Task: estimate the ML-r2SCAN result for the ScRh/SiGe(110) metal-semiconductor junction.
Answer: specific interfacial energy 0.41 J/m²